Learned estimates of DFT results for materials that may not exist (not first-principles results):

With ML-HSE06 hybrid DFT, we obtain for Li2CoPbWO6 [No. 74] an ε∞ of 4.70.
Calculations on LaMgInTe4 [No. 82] with ML-r2SCAN meta-GGA yield an ε∞ of 8.8.
Calculations on RbGaO2 [Pna21] with ML-r2SCAN meta-GGA yield an electronic contribution to the dielectric constant from r2SCAN of 2.94.
Calculations on LaVO4 [No. 88] with ML-r2SCAN meta-GGA yield an ε∞ of 4.49.
Calculations on B2SO6 [R32] with ML-HSE06 hybrid DFT yield an ε∞ of 2.42.
Calculations on Mg3Al2S6 [C2221] with ML-r2SCAN meta-GGA yield an ε∞ of 3.99.
Calculations on K2MgZn2CdS5 [No. 12] with ML-HSE06 hybrid DFT yield an ε∞ of 4.52.
Calculations on YMg3N3 [R-3m] with ML-r2SCAN meta-GGA yield an electronic contribution to the dielectric constant from r2SCAN of 5.73.
Calculations on Cs2Se2O7 [No. 15] with ML-HSE06 hybrid DFT yield an ε∞ of 2.41.
With ML-HSE06 hybrid DFT, we obtain for Hg7H12Br2 [No. 174] an ε∞ of 5.15.
With ML-r2SCAN meta-GGA, we obtain for SrPb3O4 [No. 164] an electronic contribution to the dielectric constant from r2SCAN of 5.03.
Calculations on SrCrF6 [R-3m] with ML-HSE06 hybrid DFT yield an ε∞ of 2.57.
With ML-HSE06 hybrid DFT, we obtain for BaMgO2 [I41/amd] an ε∞ of 3.49.
With ML-r2SCAN meta-GGA, we obtain for Rb2Ca2Mg12GeSe17 [P21/m] an electronic contribution to the dielectric constant from r2SCAN of 5.05.
With ML-HSE06 hybrid DFT, we obtain for InBrO4·3H2O [No. 186] an ε∞ of 2.56.
Calculations on ZnAl2TeO3 [No. 1] with ML-HSE06 hybrid DFT yield an ε∞ of 4.10.